Machine-learning estimates, not calculations

TiAl3(112) (I4/mmm) grown on CaZnF4(001) (I41/a) by ML-r2SCAN+rVV10 (remark: this method failed a lab check: work of separation) => work of separation 1.14 J/m^2
Rh(110) (Fm-3m) grown on Zr3Si(100) (P42/n) by ML-r2SCAN+rVV10 => work of separation 5.79 J/m^2
BaZnOS(010) (Cmcm) grown on AlNbO4(001) (C2/m) by ML-r2SCAN+rVV10 => work of separation 0.49 J/m^2
P213 PtAl(111) on P-3m1 Zr5Te6(10-10) by ML-r2SCAN+rVV10 => work of separation 2.22 J/m^2